# ML estimates for possibly hypothetical materials

We ran ML-r2SCAN+U+rVV10 on CrCl$_3$·6H$_2$O (R$\bar{3}$c) and found that its hole mass is 8.7 m_e.
We ran ML-r2SCAN+rVV10, without spin-orbit coupling, averaged at 300 K, over all directions on Ba$_3$GaS$_4$Br (Pnma) and found that its mean hole mass is 1.70 mₑ.
We ran ML-r2SCAN meta-GGA on YBi$_2$O$_4$F (P4/mmm) and found that its hole mass is 1.15 m_e.
We ran ML-r2SCAN+rVV10 on Ag2MgCl4 (Fd-3m) and found that its hole mass is 2.88 m_e.
We ran ML-r2SCAN meta-GGA on ZnAl2As2Te (Pca21) and found that its hole mass is 0.56 m_e.
We ran ML-r2SCAN+rVV10, averaged at 300 K on Tl2UO2Cl4 (C2/m) and found that its mean hole mass is 1.99 mₑ.
When BiZn2O2(PO4) (Pnma) is calculated with ML-r2SCAN meta-GGA, the hole mass is 2.28 m_e.
We ran ML-r2SCAN+U on Zn2Mo2S7 (Cm) and found that its hole mass is 1.91 m_e.
When CaCoP$_2$O$_7$ (P2$_1$) is calculated with ML-r2SCAN+U, the hole mass is 17.3 m_e.
When Cs$_2$Ge(SeO$_3$)$_2$ (R$\bar{3}$m) is calculated with ML-r2SCAN meta-GGA, the hole mass is 4.4 m_e.
We ran ML-r2SCAN+rVV10 on Cs$_6$RbNa$_2$Bi$_3$Br$_{18}$ (Fm$\bar{3}$m) and found that its hole mass is 2.13 m_e.
When potassium barium neptunium sulfide (K$_3$Ba$_2$NpS$_6$) (C2/m) is calculated with ML-r2SCAN meta-GGA, the hole mass is 11.2 m_e.